Ba₂AsCl in No. 166 by ML-r²SCAN+rVV10 → electron effective mass m* 0.47 m_0
Mn2C in Pnnm by ML-r2SCAN meta-GGA → modulus of rigidity 87 GPa
Ga2Te3Ir4Se2S in R3m by ML-r²SCAN+rVV10 → formation energy -0.34 eV atom⁻¹
Cr₅Ge₃ in No. 15, interstitial chromium diffusion, path: the easiest by ML-r²SCAN on a learned potential's paths → migration barrier Em 0.72 eV
Mg2ZnSiSe4 in I-42m, Bi on Si's site, in the growth that favours it most by ML-r²SCAN+rVV10 with HSE06 band edges (remark: further charges may be stable) → E_form (EF at midgap) 1.42 eV
BeNi₂Sn₃Ge₃ in No. 194, (0001) facet by an ML model of the study of adsorption in HSE06 (starting from r²SCAN's structures) → E_ads(H) from HSE06 0.25 eV
amorphous Al₀.₉Ta₀.₁O₁.₆ on top of 4H-SiC by ML-r²SCAN with hybrid band edges (remark: a learned potential made the glass; this method failed a lab check) → conduction-edge offset (barrier for electrons) 1.10 eV
YbAu4 in I4/m, (110) surface by ML-r2SCAN meta-GGA → electron work function 4.73 eV